At the ML-r2SCAN+rVV10 with HSE06 band edges level, the CaSO4(100)/PbSe(111) heterojunction shows a valence band offset of CaSO4 with respect to PbSe of -4.88 eV.
At the ML-r2SCAN+rVV10 with HSE06 band edges level, Fm-3m SrS(100) on Cmc21 Ag2GeS3(100), fit 2 shows a valence band offset of SrS with respect to Ag2GeS3 of 0.04 eV.
At the ML-r2SCAN+rVV10 with HSE06 band edges level, the ZnGa2O4(100)/PdSe2(001) heterojunction shows a valence band offset of ZnGa2O4 with respect to PdSe2 of -3.35 eV.
At the ML-r2SCAN+rVV10 with HSE06 band edges level, the SrCu2O2(100)/FeSe2(001) heterojunction shows a valence band offset of SrCu2O2 with respect to FeSe2 of -0.42 eV.
At the ML-r2SCAN+rVV10 with HSE06 band edges level, the BaTe2(112)/InAs(110) heterojunction, lattice match 2 shows a valence band offset of BaTe2 with respect to InAs of 0.25 eV.
At the ML-r2SCAN+rVV10 with HSE06 band edges level, P4/nmm TmOI(001) on P-421m BaSe3(001) (remark: 4f levels left out) shows a valence band offset of TmOI with respect to BaSe3 of -0.20 eV.
According to ML-r2SCAN+rVV10 with HSE06 band edges, the ZnSe(110)/c-BN(110) heterojunction has a valence band offset of ZnSe with respect to BN of 1.62 eV.
At the ML-r2SCAN+rVV10 with HSE06 band edges level, the NaYS2(10-14)/cubic LaAlO3(110) heterojunction shows a valence band offset of NaYS2 with respect to LaAlO3 of 1.84 eV.
According to ML-r2SCAN+rVV10 with HSE06 band edges, the AlInN2(010) [wurtzite (10-10)]/NaRhO2(10-14) heterojunction has a valence band offset of AlInN2 with respect to NaRhO2 of -0.32 eV.
According to ML-r2SCAN+rVV10 with HSE06 band edges, the Cu2GeS3(010)/orthorhombic SrZrO3(010) heterojunction has a valence band offset of Cu2GeS3 with respect to SrZrO3 of 2.43 eV.
At the ML-r2SCAN+rVV10 with HSE06 band edges level, Pnma SrHfO3(010) on I-42d CuAlTe2(110) shows a valence band offset of SrHfO3 with respect to CuAlTe2 of -3.06 eV.
According to ML-r2SCAN+rVV10 with HSE06 band edges, the LaOCl(001)/DyCl3(001) heterojunction (remark: 4f levels left out) has a valence band offset of LaOCl with respect to DyCl3 of 0.67 eV.
At the ML-r2SCAN+rVV10 with HSE06 band edges level, the FeSe2(010)/LiOH(001) heterojunction shows a valence band offset of FeSe2 with respect to LiOH of 1.14 eV.
According to ML-r2SCAN+rVV10 with HSE06 band edges, the SrNb2O6(010)/SrN6(001) heterojunction has a valence band offset of SrNb2O6 with respect to SrN6 of -0.73 eV.
According to ML-r2SCAN+rVV10 with HSE06 band edges, the Cu2ZnGeSe4(001)/PtS(101) heterojunction has a valence band offset of Cu2ZnGeSe4 with respect to PtS of 0.19 eV.
At the ML-r2SCAN+rVV10 with HSE06 band edges level, the MgCl2(0001)/Ba5Ta4O15(0001) heterojunction shows a valence band offset of MgCl2 with respect to Ba5Ta4O15 of -3.12 eV.
According to ML-r2SCAN+rVV10 with HSE06 band edges, P21/m ZrS3(001) on R-3c Al2O3(01-12), fit 2 has a valence band offset of ZrS3 with respect to Al2O3 of 1.18 eV.
At the ML-r2SCAN+rVV10 with HSE06 band edges level, the BeF2(10-11)/YCuS2(100) heterojunction shows a valence band offset of BeF2 with respect to YCuS2 of -6.07 eV.
At the ML-r2SCAN+rVV10 with HSE06 band edges level, the V2O5(001)/Ag3PSe4(010) heterojunction shows a valence band offset of V2O5 with respect to Ag3PSe4 of -2.25 eV.
At the ML-r2SCAN+rVV10 with HSE06 band edges level, the Ca3AsN(001)/SrZnF4(001) heterojunction shows a valence band offset of Ca3AsN with respect to SrZnF4 of 6.49 eV.
According to ML-r2SCAN+rVV10 with HSE06 band edges, the Li2S(111)/SrTa2O6(101) heterojunction has a valence band offset of Li2S with respect to SrTa2O6 of 1.68 eV.
According to ML-r2SCAN+rVV10 with HSE06 band edges, the HgCdO2(100)/KCuO2(010) heterojunction has a valence band offset of HgCdO2 with respect to KCuO2 of -0.33 eV.
At the ML-r2SCAN+rVV10 with HSE06 band edges level, the tetragonal ZrO2(100)/LuN(100) heterojunction shows a valence band offset of ZrO2 with respect to LuN of -2.76 eV.
At the ML-r2SCAN+rVV10 with HSE06 band edges level, the LaOF(100)/AlP(100) heterojunction shows a valence band offset of LaOF with respect to AlP of -2.84 eV.